trigonal TaAl<sub>3</sub>Ba<sub>3</sub>Si<sub>2</sub>O<sub>14</sub> (P321), neutral vacant oxygen site (Va<sub>O</sub>), O-rich; ML-DFT (r2SCAN); formation energy without structural relaxation 6.5 eV
Ce$_{4}$MnOS$_{6}$ (P6$_{3}$mc, #186), Vac$_{\mathrm{Mn}}^{×}$, Mn-rich; ML-DFT (r2SCAN); formation energy without structural relaxation 2.32 eV
hexagonal RuCrSrBaO<sub>6</sub> (P6<sub>3</sub>mc), neutral vacant strontium site (Va<sub>Sr</sub>), Sr-rich; ML-DFT (r2SCAN); formation energy without structural relaxation 8.2 eV
monoclinic ordered ZrGe<sub>0.75</sub>Si<sub>0.25</sub> (P2<sub>1</sub>/m), neutral vacant zirconium site (Va<sub>Zr</sub>), Zr-rich; ML-DFT (r2SCAN); formation energy without structural relaxation 3.48 eV
tetragonal CuLaSb<sub>2</sub> (P4/nmm), neutral vacant lanthanum site (Va<sub>La</sub>), La-rich; ML-r2SCAN+rVV10; formation energy without structural relaxation 5.09 eV
triclinic Cu<sub>3</sub>(AsO<sub>4</sub>)<sub>2</sub> (copper(II) arsenate) (P-1), neutral vacant oxygen site (Va<sub>O</sub>), O-rich; ML-DFT (r2SCAN); formation energy without structural relaxation 2.74 eV
LuHfTaN4 (Cmc21), neutral N vacancy, N-rich; ML-DFT (r2SCAN); formation energy without structural relaxation 3.36 eV
monoclinic Pt<sub>4</sub>Rh<sub>4</sub>Ti (Cm), neutral vacant platinum site (Va<sub>Pt</sub>), Pt-rich; ML-DFT (r2SCAN); formation energy without structural relaxation 1.93 eV
BaMgV2Te7 (P-1), neutral Te vacancy, Te-rich; ML-DFT (r2SCAN); formation energy without structural relaxation 1.59 eV
orthorhombic ZnLa<sub>2</sub>Sb (Amm2), neutral vacant zinc site (Va<sub>Zn</sub>), Zn-rich; ML-r2SCAN+rVV10; formation energy without structural relaxation 1.16 eV
L21 GaVCo<sub>2</sub>, neutral vacant cobalt site (Va<sub>Co</sub>), Co-rich; ML-DFT (r2SCAN); formation energy without structural relaxation 1.63 eV
Zn2GeO4 (Pnma), neutral O vacancy, O-rich; ML-DFT (r2SCAN); formation energy without structural relaxation 4.58 eV
hexagonal Cu<sub>5</sub>Sr (P6/mmm), neutral vacant strontium site (Va<sub>Sr</sub>), Sr-rich; ML-DFT (r2SCAN); formation energy without structural relaxation 2.60 eV
cubic CdLa (Pm-3m), neutral vacant cadmium site (Va<sub>Cd</sub>), Cd-rich; ML-DFT (r2SCAN); formation energy without structural relaxation 1.50 eV
monoclinic La<sub>3</sub>DyO<sub>6</sub> (P2<sub>1</sub>/m), neutral vacant lanthanum site (Va<sub>La</sub>), La-rich; ML-DFT (r2SCAN); formation energy without structural relaxation 14.6 eV
AgZn2InSe4 (I-42m), neutral Se vacancy, Se-rich; ML-DFT (r2SCAN); formation energy without structural relaxation 3.81 eV
Ca3Sc(DyO3)3 (R-3), neutral O vacancy, O-rich; ML-DFT (r2SCAN); formation energy without structural relaxation 7.1 eV
Ru7PoO16 (Immm), neutral Po vacancy, Po-rich; ML-DFT (r2SCAN); formation energy without structural relaxation 4.87 eV
fcc silver, neutral lattice vacancy (Va<sub>Ag</sub>), Ag-rich; ML-DFT (r2SCAN); formation energy without structural relaxation 0.89 eV
rhombohedral GaSiO<sub>3</sub> (R-3), neutral vacant gallium site (Va<sub>Ga</sub>), Ga-rich; ML-DFT (r2SCAN); formation energy without structural relaxation 8.2 eV
orthorhombic BaBiS<sub>4</sub>B (Pnma), neutral vacant boron site (Va<sub>B</sub>), B-rich; ML-DFT (r2SCAN); formation energy without structural relaxation 5.03 eV
monoclinic MgDyNaSe<sub>3</sub> (P2<sub>1</sub>/c), neutral vacant dysprosium site (Va<sub>Dy</sub>), Dy-rich; ML-DFT (r2SCAN); formation energy without structural relaxation 9.0 eV
triclinic Mo<sub>15</sub>Y<sub>16</sub>SbO<sub>48</sub> (P-1), neutral vacant antimony site (Va<sub>Sb</sub>), Sb-rich; ML-DFT (r2SCAN); formation energy without structural relaxation 6.8 eV
monoclinic Ba<sub>2</sub>InTaO<sub>6</sub> (barium indium tantalate) (C2/m), neutral vacant tantalum site (Va<sub>Ta</sub>), Ta-rich; ML-DFT (r2SCAN); formation energy without structural relaxation 19.8 eV
monoclinic In<sub>5</sub>Bi<sub>3</sub>Te<sub>12</sub> (C2/m), neutral vacant bismuth site (Va<sub>Bi</sub>), Bi-rich; ML-DFT (r2SCAN); formation energy without structural relaxation 2.38 eV
NbTe2 (C2/m), neutral Nb vacancy, Nb-rich; ML-r2SCAN+rVV10; formation energy without structural relaxation 3.20 eV
orthorhombic IrNb<sub>3</sub>N (Cmcm), neutral vacant nitrogen site (Va<sub>N</sub>), N-rich; ML-DFT (r2SCAN); formation energy without structural relaxation 3.33 eV
SnIrO4 (I41md), neutral Ir vacancy, Ir-rich; ML-DFT (r2SCAN); formation energy without structural relaxation 7.2 eV
trigonal IrTe<sub>2</sub> (iridium ditelluride) (P-3m1), neutral vacant iridium site (Va<sub>Ir</sub>), Ir-rich; ML-r2SCAN+rVV10; formation energy without structural relaxation 1.79 eV
rhombohedral BiYTe<sub>3</sub> (R3m), neutral vacant yttrium site (Va<sub>Y</sub>), Y-rich; ML-r2SCAN+rVV10; formation energy without structural relaxation 6.5 eV
cubic Ag<sub>2</sub>V (Fd-3m), neutral vacant silver site (Va<sub>Ag</sub>), Ag-rich; ML-DFT (r2SCAN); formation energy without structural relaxation 1.08 eV
Cs3ErO3 (C2/m), neutral O vacancy, O-rich; ML-DFT (r2SCAN); formation energy without structural relaxation 5.8 eV